# Predictions of a model fitted to DFT (not simulated directly)

[ML-DFT-r2SCAN] Au [Fm-3m], dilute Sc solute: enthalpy of dissolution of the solute from its elemental form = -2.52 eV
[ML-DFT-r2SCAN] Ir [I4/mmm], single manganese impurity atom: enthalpy of dissolution of the solute from its elemental form = -0.88 eV
[ML-DFT-r2SCAN] Pd [Fm-3m], dilute Si solute: enthalpy of dissolution of the solute from its elemental form = -1.83 eV
[ML-r²SCAN+rVV10] Bi [R-3m], single barium impurity atom: enthalpy of dissolution of the solute from its elemental form = -1.31 eV